Rough figures, taken from calculations and perturbed at random

Within approximate HSE06 hybrid DFT, the (Au_Si + Li_i) complex in Si-I is found to have a pairing energy ((Au_Si-Li_i)^{•} formed from Au_Si^{×} + Li_i^{•}, > 0 is attractive) of 0.26 eV. The (Lu_Hf + Nb_Hf) complex in monoclinic HfO2 was studied in approximate HSE06 hybrid DFT, where its acceptor ionization energy (0/1-) equals 4.01 eV. The (Ge_Ga + Mn_Ga) complex in wurtzite GaN was studied in approximate HSE06 hybrid DFT, where its pairing energy (EF = Ev + Eg/2, > 0 is attractive) equals 0.56 eV. Within approximate HSE06 hybrid DFT, the (F_O + N_O) complex in α-quartz SiO2 (remark: F_O–N_O(+1) has rearranged away from the named sites) is found to have a pairing energy ((F_O-N_O)^{•} formed from F_O^{•} + N_O^{×}, > 0 is attractive) of 0.73 eV. The (V_C + H_i) complex in 4H-SiC was studied in approximate HSE06 hybrid DFT, where its acceptor ionization energy (0/1-) equals 2.74 eV. The (C_O + Y_Al) complex in alpha-Al2O3 was studied in approximate HSE06 hybrid DFT, where its pairing energy ((C_O-Y_Al)′ formed from C_O′ + Y_Al^{×}, > 0 is attractive) equals 0.38 eV. Within approximate r2SCAN meta-GGA, the Si–vacancy pair moving on the Ni sublattice in fcc Ni is found to have a barrier to long-range migration in three dimensions of 0.88 eV. Ga on Mg's site next to Ti on Mg's site in MgO [Fm-3m] was studied in approximate HSE06 hybrid DFT, where its transition level (1+/1-) above Ev equals 5.46 eV.